Estimated by a model fitted to DFT

Zr$_{3}$Te(101)/WS$_{2}$(0001) junction | surrogate r2SCAN+rVV10 (remark: this method failed a lab check: work of separation) | separation work 1.04 J/m²
CuAu(101) coating on C-terminated antiperovskite-structured Ti$_{3}$AlC(111) | surrogate r2SCAN+rVV10 (remark: this method has passed no lab check, and failed one on pairs that react) | ideal work of separation (W$_{sep}$) 2.99 J/m²
Ta$_{2}$N(11$\bar{2}$$\bar{1}$)/Cu$_{2}$GeTe$_{3}$(121) junction | surrogate r2SCAN+rVV10 | separation work 2.72 J/m²
TmAu(110)/TaIr$_{3}$(111) junction | surrogate r2SCAN+rVV10 | separation work 3.7 J/m²
MnPt(001)/CdSnAs$_{2}$(100) junction | surrogate r2SCAN+rVV10 (remark: this method failed a lab check: work of separation) | separation work 2.13 J/m²
Nb$_{2}$C(100)/CoB(001) junction | surrogate r2SCAN+rVV10 | separation work 5.48 J/m²
TiN(100)/MgS(100) junction | surrogate r2SCAN+rVV10 (remark: this method failed a lab check: work of separation) | separation work 0.59 J/m²
Ti$_{2}$O(0001)/Pt$_{2}$B(0001) junction | surrogate r2SCAN+rVV10 | separation work 6.01 J/m²
ZnSnF$_{6}$(01$\bar{1}$2)/4H SiC(11$\bar{2}$0) junction | surrogate r2SCAN+rVV10 | separation work 2.77 J/m²
Sb$_{2}$Te$_{3}$(0001)/K$_{2}$Se(111) junction | surrogate r2SCAN+rVV10 | separation work 0.21 J/m²
Bi$_{2}$Ti$_{4}$O$_{11}$(100)/K$_{2}$HgO$_{2}$(001) junction | surrogate r2SCAN+rVV10 | separation work 0.36 J/m²
Fddd TiSi2(001) on Fm-3m PaN(100) | surrogate r2SCAN+rVV10 | separation work 2.44 J/m²
NbSb$_{2}$(10$\bar{1}$)/TaO$_{2}$(100) junction | surrogate r2SCAN+rVV10 | separation work 0.49 J/m²
Pt$_{2}$B(0001)/Sn(101) junction | surrogate r2SCAN+rVV10 | separation work 2.66 J/m²
Sr(111) coating on BN(110) (zinc blende type) | surrogate r2SCAN+rVV10 (remark: this method failed its lab check) | ideal work of separation (W$_{sep}$) 1.39 J/m²
ZnO(10$\bar{1}$0)/K$_{2}$PdCl$_{4}$(111) junction | surrogate r2SCAN+rVV10 | separation work 0.48 J/m²
V$_{3}$Sb(111)/NaYS$_{2}$(0001) junction | surrogate r2SCAN+rVV10 (remark: this method failed a lab check: work of separation) | separation work 1.24 J/m²
I-42d CuBSe2(101) on P42/mnm ZnF2(100) | surrogate r2SCAN+rVV10 | separation work 0.41 J/m²
PdCu$_{3}$(110)/YGa$_{2}$(11$\bar{2}$0) junction | surrogate r2SCAN+rVV10 | separation work 3.07 J/m²
Fm-3m NaCl(100) on P21/m Y2S3(10-1) | surrogate r2SCAN+rVV10 | separation work 0.4 J/m²
Rh(001) coating on K2NiF4-structured Sr$_{2}$TiO$_{4}$(001) | surrogate r2SCAN+rVV10 (remark: this method failed a lab check: a work of adhesion's change between two substrates) | ideal work of separation (W$_{sep}$) 1.26 J/m²
Nb$_{5}$N$_{6}$(10$\bar{1}$2)/tetragonal HfO$_{2}$(100) junction | surrogate r2SCAN+rVV10 (remark: this method failed a lab check: work of separation) | separation work 2.54 J/m²
Cu$_{2}$SnTe$_{3}$(101)/Nb(110) junction | surrogate r2SCAN+rVV10 | separation work 2.47 J/m²
P63/mcm Zr5Al3C(0001) on P63/mcm Sc5Si3(0001) | surrogate r2SCAN+rVV10 | separation work 4.36 J/m²
R-3m MoB2(10-14) on I4/mcm Ta2Si(211) | surrogate r2SCAN+rVV10 | separation work 3.96 J/m²
I41md NbAs(103) on R-3c LaAlO3(10-14) | surrogate r2SCAN+rVV10 (remark: this method failed a lab check: work of separation) | separation work 0.92 J/m²
CuGaSe$_{2}$(110)/Ag$_{2}$O(110) junction | surrogate r2SCAN+rVV10 | separation work 1.23 J/m²
MnSb(10$\bar{1}$0)/AlF$_{3}$(11$\bar{2}$0) junction | surrogate r2SCAN+rVV10 (remark: this method failed a lab check: work of separation) | separation work 0.43 J/m²
PdCoO$_{2}$(01$\bar{1}$5)/Cs$_{2}$TeCl$_{6}$(100) junction | surrogate r2SCAN+rVV10 (remark: this method failed a lab check: work of separation) | separation work 0.4 J/m²
Pm-3m ThRh3(110) on I4/mmm Pt2Si(112) | surrogate r2SCAN+rVV10 | separation work 4.41 J/m²
TiN(100)/Nb$_{3}$Te(100) junction | surrogate r2SCAN+rVV10 | separation work 1.96 J/m²
TiRu(110)/FePd(001) junction | surrogate r2SCAN+rVV10 | separation work 4.7 J/m²